Surrogate-model predictions

Q: What does surrogate HSE06 give for the N–Ga complex (NC–GaC) in cubic diamond (carbon) (remark: shallow levels aren't counted)?
A: The (-/2-) defect level above the top of the valence band is 5.23 eV.

Task: estimate the ML-HSE06 result for the F–vacancy complex (F_{i}–Va_{Zr}) in monoclinic zirconia (space group P21/c, no. 14).
Answer: binding energy E_b ((Va_{Zr}-F_{i})′ formed from Va_{Zr}^{×} + F_{i}′, positive if bound) 1.72 eV

Task: estimate the ML-HSE06 result for the Co–B complex (Co_{i}–B_{Al}) in 2H-aluminum nitride.
Answer: binding energy E_b (neutral pair from neutral constituents, positive if bound) 0.98 eV

Q: What does estimated HSE06 give for the Li–F complex (Li_{i}–F_{i}) in rutile tin dioxide?
A: The binding energy E_b ((F_{i}-Li_{i})^{•} formed from F_{i}^{×} + Li_{i}^{•}, positive if bound) is 0.35 eV.